Estimates, from a fitted model

# ML-estimated formation enthalpy [eV atom⁻¹]; ML-estimated average atomic volume [Å^3]; ML-estimated H_V [GPa]; ML-estimated thermal conductivity [W m⁻¹ K⁻¹]
Cd₂CN₂Cl₂ | -0.51 18.27 1.26 1.60
Fe₂SiSm | -0.46 16.50 7.5 4.65
HfMgB2 | -0.68 12.14 12.8 47.7
Ta₆Zn₃Si₄O₂₆ | -2.91 11.64 10.9 2.50
Hf₀.₈Zr₀.₂N₀.₈ | -1.76 12.93 16.2 18.2
HfAg₂ | -0.10 18.25 1.84 29.9
Mn2.94C0.06N1.95 (I4/mmm) | -0.40 10.33 9.1 15.5
Cr₂O₅Se | -1.79 11.97 9.4 4.75
LiPrSi | -0.61 21.9 3.99 2.67
SeF (P2₁/c, monoclinic) | -0.97 20.7 0.76 1.54
BaMn₀.₂Fe₀.₈O₂.₅ | -2.44 14.89 5.5 2.44
BaCuAsF | -1.91 20.1 2.67 1.81
RbCe₄NbO₉ | -3.48 15.77 7.4 1.49
YHO₂ | -2.92 11.12 5.1 4.89
Hf₂C (P3̄1m, trigonal) | -0.83 16.19 8.9 27.9
Nd₂Ge₂O₇ (neodymium pyrogermanate) | -2.90 13.26 7.8 2.21